Estimates, from a fitted model

ML-estimated volume per atom [Å³ per atom]
Cu2ZnRu(CN)6: 16.61
monoclinic CsTi4H2Br3O4 [P2_1/c]: 17.84
BaTi(AsO3)2: 14.96
MgPH4S4N: 16.38
Cs2Cd2CoCl8: 28.5
La4S3NBr3: 26.1
orthorhombic BaMnVP2O9 [Pbca]: 13.11
tetragonal TaAlZn2N4 [I-42m]: 12.03